Task: estimate the ML-DFT-r2SCAN result for Y5MgSi4 (space group P4/mmm).
Answer: transverse sound speed 3.28 km/s

Task: estimate the ML-r²SCAN+rVV10 result for Zn2InPSe2 (space group Imm2).
Answer: transverse sound speed 2.47 km/s

Task: estimate the ML-DFT-r2SCAN result for La28Ni6Ge22Au15 (space group P2/m).
Answer: transverse sound speed 2.00 km/s

Q: What does ML-DFT-r2SCAN give for LaNiZr4 (space group P-6m2)?
A: The transverse sound speed is 2.20 km/s.

Q: What does ML-DFT-r2SCAN give for Ni4AlSi (space group Pmc21)?
A: The transverse sound speed is 3.30 km/s.

Task: estimate the ML-r²SCAN+rVV10 result for NH4Li(H2TaO4)2 (space group P21/c).
Answer: transverse sound speed 2.21 km/s

Q: What does ML-DFT-r2SCAN give for YCuIn2 (space group C2/m)?
A: The transverse sound speed is 2.36 km/s.

Q: What does ML-DFT-r2SCAN give for Ba5TeS4 (space group R-3m)?
A: The transverse sound speed is 2.31 km/s.